Neural-network predictions for real and hypothetical materials (not calculations).

ML-r²SCAN gives the (110) surface of LaHf2AuI5 (space group P-42m) a work function of 3.58 eV. ML-r2SCAN+rVV10 gives the ML MoSi₂N₄/Pd(111) interface a unrelaxed work of separation of 0.61 J/m².